## NbCrN on c-BN(110)
ML-DFT (r2SCAN) results
interface energy: 2.7 J/m²

## Ni3Sn4–AlN(000-1) interface
ML-DFT (r2SCAN) results
interface energy: 2.1 J/m²

## Nb3Au–ZnTe(001) interface
ML-DFT (r2SCAN) results
interface energy: 0.9 J/m²

## PdH–GaAs(100) interface
ML-DFT (r2SCAN) results
interface energy: 0.1 J/m²

## Zr2Ag on InGaP2(001)
ML-DFT (r2SCAN) results
interface energy: -1.5 J/m²

## Hf2Si–BP(001) interface
ML-DFT (r2SCAN) results
interface energy: 1.2 J/m²

## AuGa2 on diamond(110)
ML-DFT (r2SCAN) results
interface energy: 3.9 J/m²

## Yb3Ge5–SiGe(100) interface
ML-DFT (r2SCAN) results
interface energy: 0.8 J/m²

## Au2Pb on AlP(001)
ML-DFT (r2SCAN) results
interface energy: 0.6 J/m²

## ErAs on GaN(10-10)
ML-DFT (r2SCAN) results
interface energy: 1.4 J/m²

## VRh–InGaAs2(001) interface
ML-DFT (r2SCAN) results
interface energy: 0.5 J/m²

## Be4B on GaAs(001)
ML-DFT (r2SCAN) results
interface energy: 1.4 J/m²